formula	method	remark	zero-frequency dielectric constant
Si₀.₅₃B₀.₄₇O₀.₁₉₉N₁.₀₄₄ glass	ML-DFT (r2SCAN)	a learned potential made the glass	6.89
31.7Sc₂O₃·62.1SiO₂·6.2Ta₂O₅ glass	ML-DFT (r2SCAN)	a learned potential made the glass	10.5
amorphous Zn66Si34 oxide	ML-DFT (r2SCAN)	a learned potential made the glass	9.0
Hf₀.₆₂Ga₀.₃₃La₀.₀₅O₀.₇₇₇N₀.₆₈₉ glass	ML-DFT (r2SCAN)	a learned potential made the glass	21.0
43.5SiO₂·29.3CaO·18.5TiO₂·8.7La₂O₃ glass	ML-DFT (r2SCAN)	a learned potential made the glass	12.2
amorphous Ge19Si14S33Te34	ML-DFT (r2SCAN)	a learned potential made the glass	11.8
amorphous Sc80Ga14Si6 oxide	ML-DFT (r2SCAN)	a learned potential made the glass	17.6
78ZnO·19.5In₂O₃·2.4Ga₂O₃ glass	ML-DFT (r2SCAN)	a learned potential made the glass	13.8
49.5SiO₂·45.3TeO₂·5.3Nb₂O₅ glass	ML-DFT (r2SCAN)	a learned potential made the glass	10.9
86.4ZrO₂·13.6Nb₂O₅ glass	ML-DFT (r2SCAN)	a learned potential made the glass	24.2
26Al₂O₃·38.4HfO₂·24.7MgO·11In₂O₃ glass	ML-DFT (r2SCAN)	a learned potential made the glass	13.2
amorphous La34Zr33Hf33 oxynitride with 20% N	ML-DFT (r2SCAN)	a learned potential made the glass	24.3
amorphous Zn67Te33 oxide	ML-DFT (r2SCAN)	a learned potential made the glass	15.1
W₀.₅₁B₀.₄₉O₁.₇₉₁N₀.₃₁₆ glass	ML-DFT (r2SCAN)	a learned potential made the glass	8.7
60.9SnO₂·14.9P₂O₅·24.1ZnO glass	ML-DFT (r2SCAN)	a learned potential made the glass	11.3
73.3HfO₂·16.3B₂O₃·10.5MgO glass	ML-DFT (r2SCAN)	a learned potential made the glass	14.3
Al₀.₆₅Zr₀.₁₈Ga₀.₁₇O₁.₁₇₆N₀.₂₇₆ glass	ML-DFT (r2SCAN)	a learned potential made the glass	12.2
La₂₀Te₈₀ glass	ML-DFT (r2SCAN)	a learned potential made the glass	30.8
As₄₁Sb₈Te₅₁ glass	ML-DFT (r2SCAN)	a learned potential made the glass	28.1
83TiO₂·17TeO₂ glass	ML-DFT (r2SCAN)	a learned potential made the glass	28.8
amorphous Al51Pb49 oxynitride with 39% N	ML-DFT (r2SCAN)	a learned potential made the glass	16.7
amorphous Al80Hf10Zr10 oxide	ML-DFT (r2SCAN)	a learned potential made the glass	11.1
41.8In₂O₃·29.8SnO₂·28.4GeO₂ glass	ML-DFT (r2SCAN)	a learned potential made the glass	14.4
Ge₁₂Te₃₅Se₅₃ glass	ML-DFT (r2SCAN)	a learned potential made the glass	16.3
As₃₆Se₁₆S₄₈ glass	ML-DFT (r2SCAN)	a learned potential made the glass	9.0
Si₀.₄₉Ti₀.₃₃B₀.₁₈O₁.₄₈₆N₀.₂₈₃ glass	ML-DFT (r2SCAN)	a learned potential made the glass	8.2
Ti₄₅Co₁₈Si₂₆H₁₁ glass (density 1.914 g/cm³)	ML-DFT (r2SCAN)	a learned potential made the glass	16.5
49.2In₂O₃·43.8SiO₂·7B₂O₃ glass	ML-DFT (r2SCAN)	a learned potential made the glass	11.3
79HfO₂·21ZrO₂ glass	ML-DFT (r2SCAN)	a learned potential made the glass	20.3
amorphous Lu84Ge16 oxide	ML-DFT (r2SCAN)	a learned potential made the glass	14.5
Si₀.₆₄Al₀.₂₅Te₀.₁₁O₀.₉₇₇N₀.₅₉₉ glass	ML-DFT (r2SCAN)	a learned potential made the glass	7.6
amorphous Zr77Si10Ta7Nb6 oxide	ML-DFT (r2SCAN)	a learned potential made the glass	21.1